Estimated by a model fitted to DFT

[estimated r²SCAN+rVV10] P6_3/mmc Cd(10-11) on Fm-3m K2S(111) (remark: this method failed a lab check: work of separation): work per unit area to separate the interface into two free surfaces = 0.46 J/m²